Estimated by a model fitted to DFT

According to ML-predicted r2SCAN+rVV10, a tetragonal PdHg(101)/tetragonal CsAgO(110) junction (remark: this method failed a lab check: work of separation) has an interfacial work of separation of 0.59 J/m^2.
According to ML-predicted r2SCAN+rVV10, a trigonal IrGe4(10-11)/hexagonal Cr2AlC(0001) junction has an interfacial work of separation of 3.76 J/m^2.
At the ML-predicted r2SCAN+rVV10 level, a TaN(10-10) (P-6m2)/orthorhombic Nb2B3(111) junction shows an interfacial work of separation of 1.98 J/m^2.
At the ML-predicted r2SCAN+rVV10 level, a bcc Mo(100)/hexagonal LaCu2(10-11) junction shows an interfacial work of separation of 3.1 J/m^2.
At the ML-predicted r2SCAN+rVV10 level, an orthorhombic CaAg(010)/orthorhombic GeSe(100) junction (remark: this method failed a lab check: work of separation) shows an interfacial work of separation of 1.23 J/m^2.
According to ML-predicted r2SCAN+rVV10, a bcc K(110)/trigonal Ag2BaS2(0001) junction (remark: this method failed a lab check: work of separation) has an interfacial work of separation of 0.48 J/m^2.
According to ML-predicted r2SCAN+rVV10, a tetragonal PdHg(110)/tetragonal Zr2Ni(211) junction has an interfacial work of separation of 3.01 J/m^2.
According to ML-predicted r2SCAN+rVV10, a cubic AlSb(110)/cubic AlP(110) junction has an interfacial work of separation of 0.86 J/m^2.
At the ML-predicted r2SCAN+rVV10 level, I4/mcm Ir3Si(101) on P-3m1 Pr2O2S(0001) (remark: this method failed a lab check: work of separation) shows an interfacial work of separation of 1.69 J/m^2.
At the ML-predicted r2SCAN+rVV10 level, a hexagonal MnBi(10-10)/trigonal B2O3(01-11) junction (remark: this method failed a lab check: work of separation) shows an interfacial work of separation of 0.22 J/m^2.
According to ML-predicted r2SCAN+rVV10, Pm-3m YB6(111) on R-3c Ga2O3(0001) (remark: this method failed a lab check: work of separation) has an interfacial work of separation of 1.52 J/m^2.
According to ML-predicted r2SCAN+rVV10, a tetragonal Zr2Si(101)/cubic CaO(100) junction (remark: this method failed a lab check: work of separation) has an interfacial work of separation of 1.37 J/m^2.